Within ML-r2SCAN, Na2Si2O5·10H2O in C2 is found to have a shear modulus of 15 GPa. Within an ML model of a dielectric-dependent hybrid + spin-orbit coupling, the strontium hafnate/strontium stannate heterojunction, coherently strained to (001)-oriented GdScO3 (remark: this method failed a lab check) is found to have an electron barrier from the first layer into the second of -2.1 eV. Within ML-r2SCAN+rVV10, the gadolinium oxide (110)/magnesium silicide (110) interface (remark: this method failed a lab check) is found to have a work of separation of 1.3 J/m². Au2SnS3 in Cmc21 was studied in ML-r2SCAN+rVV10, where its hole mass equals 0.8 m_e. the vanadium diboride (10-12)/indium nitride (10-10) interface was studied in ML-r2SCAN+rVV10 with HSE06 band edges (remark: this method failed a lab check), where its electron barrier equals -0.8 eV. BaAsTeS glass (atomic ratio Ba:As:Te:S = 31:25:30:14) was studied in ML-r2SCAN+rVV10 (remark: a learned potential made the glass), where its Young's modulus equals 26 GPa. Within ML-r2SCAN+U, TiIrO4 (titanium iridium oxide) in P21/c is found to have a plasma frequency of 1.1 eV. MnNiRuGa intermetallic in F-43m was studied in ML-r2SCAN, where its plasma frequency equals 3.5 eV. the Ta5Ge3(110)/scandium tantalate (010) interface was studied in ML-r2SCAN+rVV10 with HSE06 band edges (remark: this method failed a lab check), where its electron barrier equals 1.2 eV. NiTi(PO4)2 in C2/m was studied in ML-r2SCAN, where its mean electron mass equals 6 electron masses. The (001) facet of Cs2La2Hf3O10 (cesium lanthanum hafnium oxide) in I4/mmm was studied in ML-r2SCAN, where its ionization potential equals 3.4 eV. YLuGaBiP2 in P63/mmc was studied in ML-r2SCAN, where its shear modulus equals 42 GPa. W and Ta on each other's sites in Ta2Nb6W in I4/mmm (charge: 0) was studied in ML-r2SCAN, where its energy to exchange two nearby atoms equals -0.2 eV. Within ML-HSE06 + spin-orbit coupling, the ZnCdTe (6.25% Zn)/Cd0.25Mg0.75Se0.625Te0.375 heterojunction, coherently strained to (001)-oriented InP (remark: this method failed a lab check) is found to have a hole barrier from the first layer into the second of 1.0 eV. Within ML-r2SCAN, P solute in Ni at 500 K is found to have a free energy of segregation to grain boundaries of -1.1 eV. Within ML-r2SCAN+rVV10, the (110) facet of LaCu intermetallic in Pm-3m is found to have a surface energy of 1.0 J/m². One cobalt and one iron atom with their lattice sites swapped in Fe6CoPt2 intermetallic in I4/mmm (charge: 0) was studied in ML-r2SCAN, where its energy to exchange two nearby atoms equals 0.0 eV. iridium triarsenide (110)/germanium(100) was studied in ML-r2SCAN+rVV10 with HSE06 band edges, where its valence offset (film less substrate) equals 0.3 eV. The (001) facet of Sc5NbC4 (scandium niobium carbide) in C2/m was studied in ML-r2SCAN, where its work function equals 3.0 eV. Within ML-r2SCAN, the (100) facet of ordered TlTe0.5Se1.5 in Pnma is found to have a surface energy of 0.2 J/m². Within ML-r2SCAN, LaHf3Mo intermetallic in Imma is found to have a plasma frequency of 2.9 eV. The (211) facet of Co2AuSe4 (cobalt gold selenide) in Fd-3m was studied in ML-r2SCAN, where its work function equals 5.2 eV. the bismuth(0001)/ML tin monosulfide junction was studied in ML-r2SCAN+rVV10, where its unrelaxed work of separation equals 0.4 J/m². Within ML-r2SCAN, Zr2Co2Pd2InGa in P-4m2 is found to have a bulk modulus of 148 GPa. amorphous Te-Sb-Si (16 at.% Sb and 9 at.% Si, balance Te) was studied in ML-r2SCAN with HSE06's shift (remark: a learned potential made the glass; this method failed a lab check), where its estimated Tauc gap equals 0.7 eV. Cu4Au4Al3 intermetallic in I4/mmm was studied in ML-r2SCAN, where its estimated band gap equals 0.0 eV. Ba2Zn9PbW3O22 in P-1 was studied in ML-r2SCAN, where its electronic permittivity by r2SCAN equals 4.5. Na(110) on Sr-ended SrHfO3(010) (orthorhombic perovskite structure) was studied in ML-r2SCAN+rVV10 (remark: this method failed a lab check), where its work of separation equals 0.5 J/m². NaCaF3 (sodium calcium fluoride) in Pnma was studied in ML-r2SCAN, where its estimated band gap equals 7.5 eV. the titanium disilicide (001) [Cmcm]/indium antimonide (100) interface was studied in ML-r2SCAN+rVV10 (remark: this method failed a lab check), where its work of separation equals 1.2 J/m². Within ML-r2SCAN, Co3Cu2Si3 (cobalt copper silicide) in I422 is found to have a bulk modulus of 205 GPa. Within ML-HSE06, Zn27TeS26 in F-43m is found to have an estimated band gap of 2.9 eV.